compound & symmetry & theory & result \\
\hline
PdNb$_{28}$O$_{46}$ & C2 & ML-DFT (r2SCAN) & N(E$_F$) with SOC 0.194 per eV per atom \\
RuSrAg$_3$O$_5$ & P$\bar{1}$ & ML-r2SCAN shifted to the HSE06 gap & real part of the complex refractive index at 589 nm 3.14 \\